Estimates from a network trained on simulations for real and hypothetical materials

When P63/mmc C(0001) on P63mc CdBr2(0001) is calculated with ML-r2SCAN+rVV10 (remark: this method failed a lab check), the work of interfacial separation is 0.25 J/m^2.
We ran ML-r2SCAN on Pd8As2P (C2/m) and found that its modulus of rigidity is 30.2 GPa.
When Li on Mg's site in BaMgO2 (Cmcm) is calculated with ML-r2SCAN with HSE06 band edges (remark: further charges may be stable), the (0/−1) charge transition level above the VBM is 1.15 eV.
We ran ML-r2SCAN on the (110) face of sodium scandium fluoride Na4ScF7 (F-43m) and found that its E_vac − E_VBM is 7.71 eV.
We ran ML-r2SCAN on a learned potential's paths on Ag_i migration in silver indium oxide AgInO2 (R-3m) (ion charge: 1, path: the easiest) and found that its migration energy is 0.01 eV.
When the Sc-Pd-Cu-Ga compound Sc4Pd2CuGa (R-3m) is calculated with ML-r2SCAN, the modulus of rigidity is 40.4 GPa.
When TiSr2SiO6(010) surface (P-1) is calculated with ML-r2SCAN, the specific surface energy is 1.06 J/m^2.
We ran ML-r2SCAN+U on Fe2AlTi2ScO10 (P2_1/c) and found that its modulus of rigidity is 81 GPa.
We ran ML-RPBE on the (101) face of Cu-Pt-Al compound Cu6PtAl3 (P2_1/m) and found that its E_ads(H) from RPBE is -0.17 eV.
We ran ML-r2SCAN+rVV10 with HSE06 band edges on SnSe(100) [Pnma] grown on cubic InSb(111)A and found that its hole barrier from the film into the substrate is -0.60 eV.
We ran ML-HSE06+SOC on the In0.4375Ga0.5625As0.75P0.25/AlP0.5As0.5 heterojunction, pseudomorphic on GaAs(001) (remark: this method failed a lab check) and found that its electron barrier from the first layer into the second layer is 0.08 eV.
When N_O in magnesium vanadium oxide MgV2O6 (Cmce) is calculated with ML-r2SCAN with HSE06 band edges (remark: further charges may be stable), the (+1/0) charge transition level above the VBM is 1.39 eV.